formula, space group, theory, ΔHf [eV per atom]
TaPo2Te3, Cmcm, ML-r2SCAN, -0.18